The following values are all machine-learning estimates of the named functional's results, rather than calculations or measurements. Some random noise has been added.

Here the minimum segregation energy (interface minus semiconductor interior, at the most favourable site) for interstitial Ta at the interface of Si(001) with an overlayer of Mo (remark: an idealized interface) is given by surrogate r2SCAN as -2.36 eV.
Within the surrogate HSE06 approximation, the neutral complex binding energy for Co at a site normally held by Si in the first coordination shell of a substitutional Pd atom in Si takes the value 0.7 eV.
The surrogate r2SCAN data give the interfacial work of separation (both surfaces relaxed, impurity retained by the one that binds it more strongly) for V(110) on paratellurite-type TeO2(101) with B at a dose of 1.3e15 cm^-2 between them (remark: not checked against measurements) as about 2.98 J/m².
For the interstitial detachment energy (cost of moving the added interstitial far from the cluster, all species neutral) of the Ga2V complex in germanium with the H_i defect attached, surrogate HSE06 yields 2.2 eV.
For a pair of adjacent defects in monolayer MoTe2 comprising a single Bi atom replacing Te and the Te monovacancy, we find the surrogate HSE06 defect binding energy (pair and separate parts all uncharged, positive means bound) to be 0.30 eV.
Using surrogate HSE06, we find that the binding energy for zinc-blende GaAs with the C_i defect sitting right next to one Nb atom in an interstitial position (remark: all defects neutral) is about 2.3 eV.
